Estimated by a model fitted to DFT

Fd-3m C(100) on P4/nmm PbBrF(001) was studied in ML-predicted r2SCAN+rVV10, where its work per unit area to separate the interface into two free surfaces equals 0.46 J m⁻².
the monoclinic SrBi2O4(100)/orthorhombic potassium aurate (010) interface was studied in ML-predicted r2SCAN+rVV10, where its work per unit area to separate the interface into two free surfaces equals 0.21 J m⁻².
Within ML-predicted r2SCAN+rVV10, the hexagonal MgMoN2(0001)/hexagonal tungsten diselenide (0001) interface is found to have a work per unit area to separate the interface into two free surfaces of 1.02 J m⁻².
Within ML-predicted r2SCAN+rVV10, the tetragonal titanium aluminide (001)/tetragonal Sr2Nb5O9(001) interface is found to have a work per unit area to separate the interface into two free surfaces of 2.76 J m⁻².
Within ML-predicted r2SCAN+rVV10, the cubic nickel monoaluminide (110)/hexagonal lutetium(10-10) interface is found to have a work per unit area to separate the interface into two free surfaces of 3.08 J m⁻².
Ag(111) on BeAl2O4(101) (olivine structure) was studied in ML-predicted r2SCAN+rVV10 (remark: this method failed a lab check: a work of adhesion's change between two substrates), where its reversible work per unit area to separate the interface into two free surfaces equals 0.81 J m⁻².
P-3m1 Ni2In3(10-10) on Fm-3m YB12(111) was studied in ML-predicted r2SCAN+rVV10, where its work per unit area to separate the interface into two free surfaces equals 3.42 J m⁻².
the tetragonal Ca4As2O(101)/tetragonal potassium tetrachloropalladate(II) (100) interface was studied in ML-predicted r2SCAN+rVV10, where its work per unit area to separate the interface into two free surfaces equals 0.72 J m⁻².